Machine-learning estimates, not calculations

- film of monoclinic MoO<sub>2</sub>(100) on CaCu5-type YCo<sub>5</sub>(10-10): ML-r²SCAN+rVV10 ideal work of separation (W<sub>sep</sub>) 2.22 J/m^2
- Fm-3m LaMg3(111) on P6/mmm ZrB2(10-11): ML-r²SCAN+rVV10 ideal work of separation (W<sub>sep</sub>) 2.72 J/m^2
- film of trigonal CuScS<sub>2</sub>(11-20) on defect chalcopyrite ZnIn<sub>2</sub>Te<sub>4</sub>(100): ML-r²SCAN+rVV10 ideal work of separation (W<sub>sep</sub>) 0.61 J/m^2
- film of bcc Li(110) on orthorhombic CaAg(010): ML-r²SCAN+rVV10 ideal work of separation (W<sub>sep</sub>) 0.95 J/m^2
- film of CoAl(110) on In<sub>2</sub>O<sub>3</sub>(110) (bixbyite type): ML-r²SCAN+rVV10 (remark: this method failed a lab check: a work of adhesion's change between two substrates) separation work 2.06 J/m^2
- film of L12 ScRh<sub>3</sub>(110) on bcc Nb(100): ML-r²SCAN+rVV10 ideal work of separation (W<sub>sep</sub>) 5.2 J/m^2
- film of monoclinic Nb<sub>6</sub>C<sub>5</sub>(110) on cubic LuMg(100): ML-r²SCAN+rVV10 ideal work of separation (W<sub>sep</sub>) 3.55 J/m^2
- P42/mnm ZnSb2O6(100) on Pnnm RuSb2(110): ML-r²SCAN+rVV10 ideal work of separation (W<sub>sep</sub>) 0.76 J/m^2
- film of Zr(0001) on ZrO<sub>2</sub>(001) (tetragonal zirconia type): ML-r²SCAN+rVV10 (remark: this method failed a lab check: a work of adhesion's change between two substrates) separation work 2.63 J/m^2
- film of B2 TbMg(100) on hexagonal Ti(10-11): ML-r²SCAN+rVV10 ideal work of separation (W<sub>sep</sub>) 2.85 J/m^2
- film of tetragonal CdSiAs<sub>2</sub>(110) on tetragonal BaTiO<sub>3</sub>(110): ML-r²SCAN+rVV10 ideal work of separation (W<sub>sep</sub>) 1.28 J/m^2
- R-3m RbLaS2(0001) on R-3m Bi2Te3(0001): ML-r²SCAN+rVV10 ideal work of separation (W<sub>sep</sub>) 0.23 J/m^2
- film of α-V<sub>3</sub>S(110) on D03 LaMg<sub>3</sub>(110): ML-r²SCAN+rVV10 ideal work of separation (W<sub>sep</sub>) 2.16 J/m^2
- film of η′-Cu<sub>6</sub>Sn<sub>5</sub>(100) on orthorhombic InS(100): ML-r²SCAN+rVV10 (remark: this method failed a lab check: work of separation) ideal work of separation (W<sub>sep</sub>) 0.56 J/m^2
- I4/mcm Ta5Ge3(110) on P3121 GaAsO4(01-12): ML-r²SCAN+rVV10 (remark: this method failed a lab check: work of separation) ideal work of separation (W<sub>sep</sub>) 3.32 J/m^2
- film of Fe(110) on aluminium diboride-structured ScB<sub>2</sub>(10−11): ML-r²SCAN+rVV10 (remark: this method has passed no lab check, and failed one on pairs that react) separation work 4.17 J/m^2